Estimated by a model fitted to DFT

Calculations on the Hf_La-Cl_i pair in hexagonal La2O3 (space group P-3m1) with estimated HSE06 yield an energy released by the reaction Hf_La(+1) + Cl_i(+2) → Hf_La–Cl_i(+3) of 0.32 eV.
With ML-predicted HSE06, we obtain for B occupying one Hf site paired with a vacancy on the Hf sublattice at nearest-neighbour distance in monoclinic HfO2 (space group P21/c) a binding energy when E_F lies at mid-gap of 0.41 eV.
With ML-estimated HSE06, we obtain for one C atom in place of a host O atom next to a single Fe atom replacing Zn in wurtzite ZnO a binding energy (attraction positive) for C_O(0) + Fe_Zn(+1) → C_O–Fe_Zn(+1) of 0.84 eV.
With ML-HSE06, we obtain for the nearest-neighbour pair of Ga occupying one Si site and substitutional Ga on the Si site in beta-Si3N4 a binding energy associated with Ga_Si(-1) + Ga_Si(0) → Ga_Si–Ga_Si(-1) of 0.23 eV.
Calculations on a complex of an In_Ge substitution and zinc on the germanium site in germanium with ML-HSE06 yield a binding energy when E_F lies at mid-gap of -0.64 eV.
With ML-estimated r2SCAN, we obtain for S_int in the +2 charge state in LaAlO3 (space group R-3c) (rhombohedral) a migration energy of 1.66 eV.
Calculations on the Pd interstitial [+2] in bulk 2H-WS2 with ML-estimated HSE06 yield an activation energy for migration of 1 eV.
With ML-estimated HSE06, we obtain for Ag on Ga's site next to a vacancy of O in crystalline InGaZnO4, with Ga and Zn ordered in rows (remark: shallow levels aren't counted) a E_C − ε(+1/0) of 2.23 eV.
With ML-predicted HSE06, we obtain for Ta on the Cd site beside I replacing a Te atom in zinc-blende CdTe a neutral binding energy of -0.2 eV.
Calculations on Ta(i) carrying total charge +5 in 4H-SiC with surrogate HSE06 yield a migration barrier of 2.33 eV.
With ML-HSE06, we obtain for Sb at a Zr site beside Mg in place of one Zr atom in monoclinic ZrO2 a binding energy (positive if they attract) (Mg_Zr(-2) + Sb_Zr(+1) → Mg_Zr–Sb_Zr(-1)) of 0.56 eV.
Calculations on a chlorine atom occupying an oxygen site next to substitutional fluorine on the oxygen sublattice in periclase (MgO) with surrogate HSE06 yield a pair binding energy at total charge +2 of -0.3 eV.